According to ML-r²SCAN+rVV10, CeH6Ru (R-3m, #166) (temperature: 300) has an isotopically pure average lattice thermal conductivity at room temperature (r2SCAN, BTE) of 11.3 W/(m·K).
According to ML-r2SCAN, Ga2SeTe (P63mc, #186) has an isotopically pure average lattice thermal conductivity at room temperature (r2SCAN, BTE) of 11.6 W/(m·K).
According to ML-r2SCAN, O24STl8W3 (P2/c, #13) (evaluated at temperature T = 300 K) has a lattice contribution to thermal conductivity in the isotopically pure limit of 1.04 W/(m·K).
According to ML-r2SCAN, AgNbTeO6 (P-31c) (at 300 K) has a lattice contribution to thermal conductivity in the isotopically pure limit of 1.89 W/(m·K).
At the ML-r2SCAN level, Sn2PoSe6 (C2/m) (at 300 K) shows a lattice contribution to thermal conductivity in the isotopically pure limit of 3.6 W/(m·K).
According to ML-r²SCAN+rVV10, BeGa4Ge2HfN8 (C2/c, #15) (temperature: 300) has an isotopically pure average lattice thermal conductivity at room temperature (r2SCAN, BTE) of 31.5 W/(m·K).
At the ML-r²SCAN+U level, Y3Ga5SiO14 (P2/m) (at 300 K) shows a lattice contribution to thermal conductivity in the isotopically pure limit of 2.53 W/(m·K).
According to ML-r²SCAN+U+rVV10, magnesium peroxide (MgO2) (P63mc, #186) (evaluated at temperature T = 300 K) has a lattice contribution to thermal conductivity in the isotopically pure limit of 36 W/(m·K).
At the ML-r2SCAN level, As2DyLaO8 (I-4, #82) (evaluated at temperature T = 300 K) shows a lattice contribution to thermal conductivity in the isotopically pure limit of 6.3 W/(m·K).
At the ML-r2SCAN level, Ba3Pb(SO4)4 (Pm) (at 300 K) shows a lattice contribution to thermal conductivity in the isotopically pure limit of 0.66 W/(m·K).
According to ML-r2SCAN, tellurium trioxide (TeO3) (Pnma, #62) (evaluated at temperature T = 300 K) has a lattice contribution to thermal conductivity in the isotopically pure limit of 48 W/(m·K).
At the ML-r2SCAN level, Gd3Si2O6Cl5 (C2/m) (at 300 K) shows a lattice contribution to thermal conductivity in the isotopically pure limit of 1.38 W/(m·K).
According to ML-r2SCAN, HgLiNpO5 (C2/c, #15) (evaluated at temperature T = 300 K) has a lattice contribution to thermal conductivity in the isotopically pure limit of 2.22 W/(m·K).
According to ML-r2SCAN, F6PdSc (P-1, #2) (evaluated at temperature T = 300 K) has a lattice contribution to thermal conductivity in the isotopically pure limit of 4.4 W/(m·K).
At the ML-r2SCAN level, BaBe2GeO5 (P-1, #2) (evaluated at temperature T = 300 K) shows a lattice contribution to thermal conductivity in the isotopically pure limit of 4.4 W/(m·K).
At the ML-r²SCAN+rVV10 level, C7H5Br2NO (P212121, #19) (evaluated at temperature T = 300 K) shows a lattice contribution to thermal conductivity in the isotopically pure limit of 1.22 W/(m·K).
At the ML-r2SCAN level, Mg2AuRhO6 (C2/m) (at 300 K) shows a lattice contribution to thermal conductivity in the isotopically pure limit of 18.0 W/(m·K).
According to ML-r2SCAN, Ba3Be3Sn2P3O12F11 (P21/c) (at 300 K) has a lattice contribution to thermal conductivity in the isotopically pure limit of 1.12 W/(m·K).
At the ML-r2SCAN level, F2O3Si2 (R-3m, #166) (evaluated at temperature T = 300 K) shows a lattice contribution to thermal conductivity in the isotopically pure limit of 7.7 W/(m·K).
According to ML-r²SCAN+rVV10, Li2STe3Y2 (P21/c, #14) (evaluated at temperature T = 300 K) has a lattice contribution to thermal conductivity in the isotopically pure limit of 2.17 W/(m·K).
At the ML-r2SCAN level, C22H23ClN2O3 (P1, #1) shows an isotopically pure average lattice thermal conductivity at room temperature (r2SCAN, BTE) of 1.29 W/(m·K).
At the ML-r²SCAN+rVV10 level, PtGeO (Pca21) shows an isotopically pure average lattice thermal conductivity at room temperature (r2SCAN, BTE) of 23.4 W/(m·K).
According to ML-r2SCAN, CuInTe8W2 (C2/c, #15) (evaluated at temperature T = 300 K) has a lattice contribution to thermal conductivity in the isotopically pure limit of 1.39 W/(m·K).
According to ML-r²SCAN+rVV10, Ca2F9PPb (P-1, #2) (evaluated at temperature T = 300 K) has a lattice contribution to thermal conductivity in the isotopically pure limit of 1.10 W/(m·K).